compound; space group; functional; width of hyperbolic range [eV]
Bi4NbSi5; #123; ML-r2SCAN meta-GGA; 0.000
AsSe2; #63; ML-r²SCAN+rVV10; 0.371
Ca4Au3; P-3m1; ML-r2SCAN meta-GGA; 0.000
In7Rb2; #164; ML-r2SCAN meta-GGA; 0.000
Ag3InAl16Y6Sr2; #6; ML-r2SCAN meta-GGA; 0.000
La4GeTe2S; #74; ML-r²SCAN+rVV10; 0.000
GaZn3Au2; #26; ML-r2SCAN meta-GGA; 0.000
AuRhYAs2; #129; ML-r2SCAN meta-GGA; 0.000
Ga2TiZr; #107; ML-r2SCAN meta-GGA; 0.000
Cu5Zn; #191; ML-r2SCAN meta-GGA; 0.000
Al3Cu4; #148; ML-r2SCAN meta-GGA; 0.000
GaRu3Sr2; #166; ML-r2SCAN meta-GGA; 0.000